{"formula": "Sr3SeS2", "sg": "P-3m1", "case": "300 K", "xc": "ML-r2SCAN+rVV10", "median lifetime of heat-carrying phonons [ps]": 14}
{"formula": "Sr5As3F", "sg": "I4/mcm", "case": "300 K", "xc": "ML-r2SCAN+rVV10", "median lifetime of heat-carrying phonons [ps]": 3.1}
{"formula": "Na2GeSe2", "sg": "Cmc21", "case": "300 K", "xc": "ML-r²SCAN", "median lifetime of heat-carrying phonons [ps]": 4}
{"formula": "Ba4GdTa7Ni7O30", "sg": "Cm", "case": "300 K", "xc": "ML-r2SCAN+U", "median lifetime of heat-carrying phonons [ps]": 13}
{"formula": "AgGaGeS4", "sg": "I-4", "case": "at 300 K", "xc": "ML-r²SCAN", "median lifetime of heat-carrying phonons [ps]": 29}
{"formula": "Cs2CuO2", "sg": "Immm", "case": "300 K", "xc": "ML-r2SCAN+U", "median lifetime of heat-carrying phonons [ps]": 2.6}
{"formula": "Ag2Ta4O11", "sg": "Cc", "case": "at 300 K", "xc": "ML-r²SCAN", "median lifetime of heat-carrying phonons [ps]": 1.0}
{"formula": "La4MgSi3O13", "sg": "P63", "case": "300 K", "xc": "ML-r²SCAN", "median lifetime of heat-carrying phonons [ps]": 5}
{"formula": "CaNb2O3(PO4)2", "sg": "C2/c", "case": "300 K", "xc": "ML-r²SCAN", "median lifetime of heat-carrying phonons [ps]": 4.1}
{"formula": "BaSeO4 (barium selenate)", "sg": "Cmcm", "case": "300 K", "xc": "ML-r²SCAN", "median lifetime of heat-carrying phonons [ps]": 4.1}
{"formula": "La3SbN2", "sg": "Pmmn", "case": "300 K", "xc": "ML-r²SCAN", "median lifetime of heat-carrying phonons [ps]": 8}
{"formula": "Ba5Cr7Fe4O23", "sg": "Pnma", "case": "300 K", "xc": "ML-r2SCAN+U", "median lifetime of heat-carrying phonons [ps]": 17}
{"formula": "MgYPSe", "sg": "R3m", "case": "at 300 K", "xc": "ML-r²SCAN", "median lifetime of heat-carrying phonons [ps]": 11}
{"formula": "Rb2BaThS4", "sg": "P2/m", "case": "300 K", "xc": "ML-r2SCAN+rVV10", "median lifetime of heat-carrying phonons [ps]": 11}
{"formula": "Ag2CdGeS4", "sg": "I-42m", "case": "300 K", "xc": "ML-r²SCAN", "median lifetime of heat-carrying phonons [ps]": 4}
{"formula": "SrAuF6", "sg": "P-1", "case": "300 K", "xc": "ML-r²SCAN", "median lifetime of heat-carrying phonons [ps]": 2.8}
{"formula": "Ca4ZrAs4", "sg": "P42/nmc", "case": "300 K", "xc": "ML-r2SCAN+rVV10", "median lifetime of heat-carrying phonons [ps]": 11}
{"formula": "Ba3MgAs2O9", "sg": "P-3m1", "case": "300 K", "xc": "ML-r²SCAN", "median lifetime of heat-carrying phonons [ps]": 10}
{"formula": "RaSb2O4", "sg": "I41/a", "case": "300 K", "xc": "ML-r²SCAN", "median lifetime of heat-carrying phonons [ps]": 11}
{"formula": "ZnAlCrS4", "sg": "Imma", "case": "300 K", "xc": "ML-r²SCAN", "median lifetime of heat-carrying phonons [ps]": 39}
{"formula": "Ca2YTaO6", "sg": "I4/m", "case": "300 K", "xc": "ML-r²SCAN", "median lifetime of heat-carrying phonons [ps]": 3.3}
{"formula": "Sr5Si2N6", "sg": "P212121", "case": "300 K", "xc": "ML-r²SCAN", "median lifetime of heat-carrying phonons [ps]": 5}
{"formula": "Bi2ZnGeO6", "sg": "Pbcn", "case": "at 300 K", "xc": "ML-r²SCAN", "median lifetime of heat-carrying phonons [ps]": 2.7}
{"formula": "MnCr3O8", "sg": "Cm", "case": "300 K", "xc": "ML-r2SCAN+U", "median lifetime of heat-carrying phonons [ps]": 15}